A fitted model's guesses for known or invented materials.

When orthorhombic LaCoNi (space group Imma, No. 74) is calculated with ML-r2SCAN meta-GGA, the interband ε2 (5 eV) is 8.6.

We ran ML-r2SCAN meta-GGA on cubic Ba$_3$Bi$_4$O$_{12}$ (space group Im-3m, No. 229) and found that its interband ε2 (1.5 eV) is 0.92.